Estimates, from a fitted model

# ML-estimated volume per atom [Å³]; ML-estimated α_L [10⁻⁶/K]
PrB$_3$S$_6$ 18.4 12.6
RbTe2Au3 30 33.2
PrAuONi 16.7 12.0
C$_{36}$H$_{30}$S$_{5.76}$Se$_{0.24}$ 11.0 30.3
Cs4SnSb6 (P-3) 44 26.9
WCa$_3$N$_4$ 16.1 11.4
Pt$_{0.99}$Te$_{0.016}$Pd$_{0.064}$Se$_2$ 20 10.4
NiSrBa$_2$Sb$_2$O (#71) 29 17.5